Crystal, Space group, Case, Method, Valence band maximum below the vacuum level [eV]
As2O5, "Pnna, No. 52", "(010)-oriented surface, from the bulk band edges", ML-HSE06, 10.93
AgPb4O4F, "P4/n, No. 85", "(001)-oriented surface, from the bulk band edges", ML-HSE06, 5.42